Estimates from a network trained on simulations (not first-principles results):

When Ca₇O₁₂ [R-3] (300 K) is calculated with ML-r²SCAN, the volumetric specific heat at constant volume is 2.56 MJ/(m³ K).
When a Co(0001) coating on PtSi(111) is calculated with ML-r2SCAN+rVV10, the interfacial distance is 1.80 Å.
We ran ML-r²SCAN on Sr₇Bi₆SF₃₀ [R-3] and found that its phonon free energy F_ph(600 K) is -129 meV/atom.
We ran ML-r²SCAN on SrAgBi₂OsF₁₄ [P4/nmm] and found that its stiffness matrix element C33 is 73 GPa.
When Ba₂BePN [P2₁/m] is calculated with ML-r2SCAN+rVV10, the transverse contraction ratio is 0.290.
We ran ML-r²SCAN on a (100)-oriented surface of TaRh₂ [Cmcm] and found that its mean in-plane tensile surface stress is 2.69 N/m.
When Fe₇Si₄ [P-6m2] is calculated with ML-r²SCAN, the spin polarization at E_F is -29 %.
When Y₃Ag₆Bi₃Sb₈ [I-43d] is calculated with ML-r²SCAN, the phonon band center is 94 cm-1.
When La₃ScS₃ [C2/m] is calculated with ML-r²SCAN, the imaginary part of the interband dielectric function at 0.5 eV is 66.
We ran ML-r2SCAN+U on CoTiF₆ [C2/m] and found that its conduction-band density-of-states effective mass is 16.4 m₀.
We ran ML-r2SCAN+rVV10 on GeTi₄Se₈ [R-3m] and found that its imaginary part of the interband dielectric function at 1 eV is 13.0.
When RbTlCa₂Cl₆ [R3] is calculated with ML-r2SCAN with spin–orbit coupling, the magnitude of the conduction-band spin splitting is 43.3 meV.
We ran ML-r2SCAN+rVV10 shifted to the HSE06 gap on Se₈H₁₀Cu₂I₃VO₂ [P-1] and found that its direct absorption onset at α = 10 μm⁻¹ is 1.79 eV.
We ran ML-r²SCAN on Ca₃Be₂Zn₄ [C2/m] and found that its ρ_calc is 3.60 g/cm^3.
We ran ML-r²SCAN on Li₃Y₃MgZn₂₀In [P4/mmm] and found that its imaginary part of the interband dielectric function at 3 eV is 14.1.
We ran ML-r²SCAN on Zn₃Pd₇P₂ [Cmmm] and found that its transverse acoustic velocity is 2.04 km/s.